Machine-learning estimates, not calculations

ML-estimated r²SCAN+rVV10 run on Ta(110)/NbB(010) (CrB type) (remark: this method has passed no lab check, and failed one on pairs that react) finished: reversible work per unit area to separate the interface into two free surfaces = 4.8 J/m²